# Approximate values from a learned model for real and hypothetical materials (not simulated directly)

Calculations on an amorphous SiO2/HfO2 gate stack with 75% Sm–25% Pr oxide dipole layer with ML-r²SCAN (remark: a learned potential made the glass; this method failed a lab check; the HfO2 is largely crystalline) yield a threshold voltage shift ΔVth of -0.53 V.
Calculations on amorphous SiO2/HfO2 with an oxide layer of 75% Te and 25% Ti with ML-r²SCAN (remark: a learned potential made the glass; this method failed a lab check; the HfO2 is largely crystalline) yield a threshold voltage shift ΔVth of -0.78 V.
With ML-r²SCAN, we obtain for an amorphous SiO2/HfO2 gate stack with 75% Zr–25% Nd oxide dipole layer (remark: a learned potential made the glass; this method failed a lab check; the HfO2 is largely crystalline) a threshold voltage shift ΔVth of -0.22 V.
With ML-r²SCAN, we obtain for an amorphous SiO2/HfO2 gate stack with 75% Pb–25% Sr oxide dipole layer (remark: a learned potential made the glass; this method failed a lab check; the HfO2 is largely crystalline) a threshold voltage shift ΔVth of -1.01 V.
With ML-r²SCAN, we obtain for an amorphous SiO2/HfO2 gate stack with 75% Sn–25% Ac oxide dipole layer (remark: a learned potential made the glass; this method failed a lab check; the HfO2 is largely crystalline) a threshold voltage shift ΔVth of -0.22 V.
Calculations on the a-SiO2/a-HfO2 heterostructure with a ternary oxide interlayer of 50 cation% Ac and 50 cation% Zr at a cation sheet density of 3.6×10¹⁴ cm⁻² with ML-r²SCAN (remark: a learned potential made the glass; this method failed a lab check; the HfO2 is largely crystalline) yield a threshold voltage shift ΔVth of -0.41 V.
With ML-r²SCAN, we obtain for the a-SiO2/a-HfO2 heterostructure with a ternary oxide interlayer of 50 cation% Dy and 50 cation% In at a cation sheet density of 3.6×10¹⁴ cm⁻² (remark: a learned potential made the glass; this method failed a lab check; the HfO2 is largely crystalline) a threshold voltage shift ΔVth of -0.25 V.
With ML-r²SCAN, we obtain for an amorphous SiO2/HfO2 gate stack with 50% Mg–50% Tl oxide dipole layer (remark: a learned potential made the glass; this method failed a lab check; the HfO2 is largely crystalline) a threshold voltage shift ΔVth of -0.83 V.
With ML-r²SCAN, we obtain for an amorphous SiO2/HfO2 gate stack with 75% Dy–25% Mo oxide dipole layer (remark: a learned potential made the glass; this method failed a lab check; the HfO2 is largely crystalline) a threshold voltage shift ΔVth of -0.29 V.
Calculations on an amorphous SiO2/HfO2 gate stack with 75% Mg–25% W oxide dipole layer with ML-r²SCAN (remark: a learned potential made the glass; this method failed a lab check; the HfO2 is largely crystalline) yield a threshold voltage shift ΔVth of -0.26 V.
Calculations on an amorphous SiO2/HfO2 gate stack with 75% Ti–25% La oxide dipole layer with ML-r²SCAN (remark: a learned potential made the glass; this method failed a lab check; the HfO2 is largely crystalline) yield a threshold voltage shift ΔVth of -0.22 V.
Calculations on amorphous SiO2/HfO2 with an oxide layer of P with ML-r²SCAN (remark: a learned potential made the glass; this method failed a lab check; the HfO2 is largely crystalline) yield a threshold voltage shift ΔVth of -0.48 V.
With ML-r²SCAN, we obtain for an amorphous SiO2/HfO2 gate stack with 75% B–25% Mo oxide dipole layer (remark: a learned potential made the glass; this method failed a lab check; the HfO2 is largely crystalline) a threshold voltage shift ΔVth of -0.20 V.
With ML-r²SCAN, we obtain for amorphous SiO2/HfO2 with an oxide layer of 75% Pm and 25% Rb (remark: a learned potential made the glass; this method failed a lab check; the HfO2 is largely crystalline) a threshold voltage shift ΔVth of -0.93 V.
Calculations on an amorphous SiO2/HfO2 gate stack with 50% Sr–50% P oxide dipole layer with ML-r²SCAN (remark: a learned potential made the glass; this method failed a lab check; the HfO2 is largely crystalline) yield a threshold voltage shift ΔVth of -0.68 V.
Calculations on an amorphous SiO2/HfO2 gate stack with 75% V–25% In oxide dipole layer with ML-r²SCAN (remark: a learned potential made the glass; this method failed a lab check; the HfO2 is largely crystalline) yield a threshold voltage shift ΔVth of -0.18 V.